Task: estimate the ML-HSE06+D3 result for tetragonal Cu3GeTe4 (I-42m, No. 121).
Answer: ΔHf -0.13 eV per atom

Q: What does ML-HSE06 give for melt-quenched amorphous Si12As8Sb9Te26S45 (remark: a learned potential made the glass)?
A: The predicted bandgap without tail states is 2.02 eV.

Task: estimate the ML-RPBE result for monoclinic Ba6Ge2O12Sn (010) (Cc, No. 9).
Answer: DFT (RPBE) adsorption energy for H* 0.04 eV

Task: estimate the ML-r2SCAN result for B3 zinc(II) oxide (110).
Answer: valence band maximum below the vacuum level 6.02 eV

Q: What does an ML model of the study of adsorption in HSE06+D4 (starting from r2SCAN's structures) give for tetragonal Na2O6SiU (103) (I4_1/acd, No. 142)?
A: The HSE06-D4 adsorption energy of OH is 0.84 eV.

Task: estimate the ML-r2SCAN+rVV10 result for amorphous Ga65B35 oxynitride with 59% N (remark: a learned potential made the glass).
Answer: energy of formation from the elements -1.24 eV per atom

Q: What does ML-r2SCAN+rVV10 with HSE06 band edges give for a fcc Au(100)/rhombohedral AlF3(0001) Schottky contact (remark: this method failed a lab check)?
A: The n-SBH is 2.50 eV.

Q: What does ML-GW (G0W0@r2SCAN) give for rhombohedral B2CrGaO6 (R-3, No. 148)?
A: The predicted E_gap is 5.21 eV.

Q: What does ML-HSE06, on the structure from r2SCAN give for monoclinic BiCaCrO6Ti (Cm, No. 8)?
A: The ion-clamped dielectric constant is 5.44.

Q: What does ML-r2SCAN give for the (112) surface of YAg3Ir3Au2 (Pnma)?
A: The γ_surf is 1.40 J/m2.

Q: What does ML-r2SCAN give for the Al(Br) alloy at 800 K?
A: The grain boundary segregation free energy is -1.60 eV.

Q: What does ML-r2SCAN with HSE06's shift give for melt-quenched amorphous 65.8ZrO2–18.1La2O3–16.1B2O3 (mol%) (remark: a learned potential made the glass; this method failed a lab check)?
A: The predicted Tauc bandgap Eg is 5.33 eV.

Q: What does ML-r2SCAN give for fluorine dissolved at low concentration in cubic iridium (Fm-3m, No. 225)?
A: The heat of solution ΔH_sol from the pure element is 1.82 eV.

Q: What does ML-HSE06 give for triclinic H5N8O2Re3W2 (P1, No. 1)?
A: The predicted E_gap is 0.90 eV.

Task: estimate the ML-r2SCAN+U result for orthorhombic Fe2LaNaO5 (Pbam, No. 55).
Answer: rigidity modulus 67 GPa

Task: estimate the ML-r2SCAN+rVV10 with HSE06 band edges result for a hexagonal Mg(0001)/antiperovskite Na3OCl(100) Schottky contact (remark: this method failed a lab check).
Answer: n-SBH 0.22 eV

Q: What does ML-r2SCAN with HSE06's shift give for melt-quenched amorphous 66.3SiO2–16.3Al2O3–17.4CaO (mol%) (remark: a learned potential made the glass; this method failed a lab check)?
A: The predicted Tauc bandgap Eg is 6.70 eV.

Task: estimate the ML-r2SCAN result for cubic CoF6KSr (F-43m, No. 216).
Answer: electron effective mass 18.9 m_0

Q: What does ML-r2SCAN+rVV10 give for melt-quenched amorphous Lu0.76Al0.24O0.6N0.6 (remark: a learned potential made the glass)?
A: The volumetric mass density is 8.43 g/cm³.

Q: What does ML-r2SCAN give for a dilute Mn solute in Ag (P63/mmc)?
A: The heat of solution ΔH_sol from the pure element is 0.23 eV.

Task: estimate the ML-r2SCAN result for KGd2Np3TeO15 (P-1).
Answer: ion-clamped dielectric constant 4.60

Q: What does ML-r2SCAN with HSE06's shift give for melt-quenched amorphous 81HfO2–13.1Ta2O5–6La2O3 (mol%) (remark: a learned potential made the glass; this method failed a lab check)?
A: The predicted Tauc bandgap Eg is 5.05 eV.

Task: estimate the ML-r2SCAN result for cubic IrScV6 (Pm-3, No. 200).
Answer: ΔHf -0.24 eV per atom

Task: estimate the ML-r2SCAN result for (Ac,Mo)Ox-inserted amorphous SiO2/HfO2 (inserted cations: 50% Ac, 50% Mo) (remark: a learned potential made the glass; this method failed a lab check; the HfO2 is largely crystalline).
Answer: threshold voltage shift -0.459 V

Task: estimate the ML-r2SCAN+U, with HSE06's ε∞ result for MgTi2O4 (P21).
Answer: static εr 13.6

Q: What does ML-r2SCAN give for orthorhombic PtSrY (010) (Pnma, No. 62)?
A: The workfunction is 2.68 eV.

Q: What does ML-G0W0 with spin-orbit coupling give for orthorhombic lanthanum(III) oxide (Pmn2_1, No. 31)?
A: The predicted E_gap is 5.23 eV.

Q: What does ML-r2SCAN+rVV10 give for triclinic I10NiSc6 (P-1, No. 2)?
A: The electron effective mass is 1.87 m_0.

Task: estimate the ML-r2SCAN result for triclinic Au4Ga4Os4Si6Sn3 (P-1, No. 2).
Answer: predicted E_gap 0.00 eV

Q: What does ML-r2SCAN+rVV10 give for P-3m1 SiTe2(10-10) on Fm-3m CaF2(111) (remark: this method failed a lab check)?
A: The ideal work of separation is 0.21 J/m2.

Q: What does an ML model of the study of adsorption in HSE06+D4 (starting from r2SCAN's structures) give for orthorhombic AgAl2Tb (130) (Cmcm, No. 63)?
A: The ΔE_O* (HSE06+D4) is -2.54 eV.

Task: estimate the ML-r2SCAN on a learned potential's paths result for O migration by the vacancy mechanism in Zn2ZrO4 (P4322) (charge: -2, path: the easiest).
Answer: migration energy barrier 0.82 eV